Calculated results with some random noise added

Q: What does approximate hybrid DFT (HSE06) give for Cd on Ga's site next to interstitial Be in wurtzite GaN in P63mc?
A: The binding energy (positive if they attract) (Cd_Ga(-1) + Be_i(+2) → Cd_Ga–Be_i(+1)) is 1.47 eV.

Task: estimate the approximate DFT (r2SCAN) result for interstitial copper diffusion in tetragonal ZrO<sub>2</sub> (q = +2, unpaired electrons: 1) (remark: r2SCAN's barrier changed by +0.36 eV from the smaller supercell to the larger, so it may not be converged in the cell's size; With this defect the whole of the smaller supercell can distort from the tetragonal structure, and fall in r2SCAN by 0.7 eV; The lowest form's or the saddle's largest moves, in the smaller cell and then in HSE06, add up to over 0.8 Å, so HSE06's value is less sure).
Answer: migration barrier (in all three dimensions) 2.21 eV

Q: What does approximate hybrid DFT (HSE06) give for a defect pair of an aluminum-on-silicon substitution and a germanium-on-silicon substitution in low quartz (SiO<sub>2</sub>)?
A: The binding energy (positive if they attract) (Al_Si(-1) + Ge_Si(0) → Al_Si–Ge_Si(-1)) is 0.13 eV.

Task: estimate the approximate hybrid DFT (HSE06) result for Al on Ga's site next to Hf on In's site in InGaZnO4 in P2/m (an ordered alloy).
Answer: binding energy (positive if they attract) (between neutral defects) 0.18 eV

Task: estimate the approximate hybrid DFT (HSE06) result for a zinc-on-copper substitution in cuprite (Cu<sub>2</sub>O).
Answer: transition level above valence band (0/-1) 2.52 eV

Task: estimate the approximate hybrid DFT (HSE06) result for O on C's site next to O on C's site in 4H-SiC in P63mc.
Answer: binding energy (positive if they attract) (O_C(0) + O_C(0) + e⁻ → O_C–O_C(-1)) 1.36 eV

Task: estimate the approximate DFT (r2SCAN) result for interstitial chromium diffusion in rutile SnO<sub>2</sub> (q = +3, unpaired electrons: 3) (remark: By the program's test, r2SCAN's top is a crossing of two electronic states, and not a smooth saddle).
Answer: migration barrier (along [0 0 1]) 1.6 eV

Task: estimate the approximate hybrid DFT (HSE06) result for a defect pair of a strontium-on-lanthanum substitution and a lanthanum monovacancy in A-type La<sub>2</sub>O<sub>3</sub>.
Answer: binding energy (positive if they attract) (Sr_La(-1) + v_La(-3) → Sr_La–v_La(-4)) -0.37 eV

Q: What does approximate hybrid DFT (HSE06) give for a defect pair of a magnesium-on-indium substitution and a selenium-on-phosphorus substitution in InP?
A: The binding energy (positive if they attract) (Mg_In(-1) + Se_P(+1) → Mg_In–Se_P(0)) is 0.53 eV.

Task: estimate the approximate hybrid DFT (HSE06) result for Bi on Si's site next to interstitial Cl in diamond cubic Si in Fd-3m (remark: Bi_Si–Cl_i(+2) is lower with its parts further apart).
Answer: transition level above valence band (+2/0) 0.42 eV

Task: estimate the approximate hybrid DFT (HSE06) result for a scandium-on-hafnium substitution in HfZrO<sub>4</sub> in No. 7 (an ordered alloy).
Answer: transition level above valence band (0/-1) 1.03 eV

Task: estimate the approximate hybrid DFT (HSE06) result for a defect pair of a silicon-on-hafnium substitution and a hafnium monovacancy in monoclinic HfO<sub>2</sub> (remark: the host may rearrange around Si_Hf–v_Hf(0); Si_Hf–v_Hf can rearrange into a lower defect; the host may rearrange around v_Hf(0)).
Answer: binding energy (positive if they attract) (Si_Hf(0) + v_Hf(0) → Si_Hf–v_Hf(0)) 0.93 eV